amorphous SiO2/HfO2 stack with an oxide layer whose cations are 75% beryllium and 25% molybdenum | ML-DFT (r2SCAN) (remark: a learned potential made the glass; this method failed a lab check; the HfO2 is largely crystalline) | ΔV_th: 0.077 V
amorphous SiO2/HfO2 stack with an oxide layer whose cations are 75% strontium and 25% lead | ML-DFT (r2SCAN) (remark: a learned potential made the glass; this method failed a lab check; the HfO2 is largely crystalline) | ΔV_th: -1.155 V